Surrogate-model predictions

Crystal & Functional & Work of separation [J/m²] \\
\hline
Im-3m W(110) on P-3m1 HfTe2(0001) & ML-estimated r²SCAN+rVV10 & 1.23 \\